compound & space group & method & remark & result \\
\hline
BeMgS4Zn2 & I-42m, tetragonal & ML-r2SCAN & - & isotropic average of the lattice thermal conductivity tensor at room temperature without isotopic disorder (phonon Boltzmann equation, r2SCAN meta-GGA) 17.9 W/m-K \\
HfGa3/O-terminated diamond(111) & - & ML-r2SCAN with HSE06 band edges & this method failed a lab check & Schottky barrier height for electrons 3.52 eV \\
tetragonal Zr3GeO8(101)/rhombohedral MgB9N(0001) interface & - & ML-r2SCAN+rVV10 & this method failed a lab check & work of separation per unit area 2.40 J m⁻² \\
(11-23)-oriented Fe3GaHo2 surface & R-3m, rhombohedral & ML-r2SCAN & - & WF 3.49 eV \\
largely disordered Ta3Pd/a-ZrO2 stack & - & ML-r2SCAN & a learned potential made the glass & unrelaxed work of adhesion 3.76 J m⁻² \\
Hf-Sr-O-N glass (cation ratio Hf:Sr = 70:30, N/(N+O) = 0.29) & - & ML-r2SCAN+rVV10 & a learned potential made the glass & formation energy -3.00 eV per atom \\
bcc Na(110)/monoclinic Al2O3(100) interface & - & ML-r2SCAN+rVV10 & this method failed a lab check & work of separation per unit area 0.31 J m⁻² \\
RhO2/O-terminated diamond(110) & - & ML-r2SCAN with HSE06 band edges & this method failed a lab check & Schottky barrier height for electrons 3.51 eV \\